# Learned estimates of DFT results for possibly hypothetical materials (not simulated directly)

According to ML-r²SCAN with HSE06 band edges, HfPt3 on an AlN(10-10) substrate (remark: this method failed a lab check) has an n-SBH of 2.96 eV.
According to ML-HSE06 hybrid DFT, an Ag2BiGaS4(001) slab (C2/m) (from the bulk band edges) has an E_vac − E_VBM of 5.13 eV.
At the ML-HSE06 on a learned potential's paths level, tellurium hopping between interstitial positions in Hg2MgTe3 (Imm2) (path: the easiest) shows a migration barrier of 0.18 eV.
According to ML-r²SCAN+rVV10, amorphous IGZO (Zn:Ga:In = 40:35:25) (remark: a learned potential made the glass) has an elastic modulus of 101 GPa.
At the ML-r2SCAN meta-GGA level, Ba2Ca2Li2Mg2Te7 (Pm) shows an estimated electronic band gap of 1.98 eV.
At the ML-r²SCAN+rVV10 level, Fd-3m ZnGa2O4(100) on Fddd BaAu2P4(111) (remark: this method failed a lab check) shows a W_sep of 1.60 J m⁻².
At the ML-r2SCAN meta-GGA level, a neutral titanium monovacancy (VTi) in CoPTi (Pnma) (Ti-rich) shows a formation enthalpy of 3.42 eV.
According to ML-r²SCAN+rVV10 with HSE06 band edges, Pb(111) bonded to orthorhombic perovskite-structured YAlO3(001) has an n-SBH of 3.40 eV.